Surrogate-model predictions.

We ran ML-r2SCAN on CaLaON in Pmma and found that its electronic part of the relative permittivity (εel) is 5.36.

When ordered Sn0.25Si0.75O2 in Immm is calculated with ML-r2SCANh, the electronic part of the relative permittivity (εel) is 3.42.

We ran ML-HSE06 on ordered Ba1.5Sr5Ca2.5CdS10 in R-3m and found that its electronic part of the relative permittivity (εel) is 4.47.

We ran ML-HSE06 on Cu2Nb4O11 in P21 and found that its electronic part of the relative permittivity (εel) is 5.79.